Estimated by a model fitted to DFT

| formula | space group | case | theory | rate-limiting migration barrier [eV] |
|---|---|---|---|---|
| InP | F-43m | +1 state of Se_P bound to a nearest-neighbour P vacancy, zinc-blende | surrogate HSE06 | 2.31 |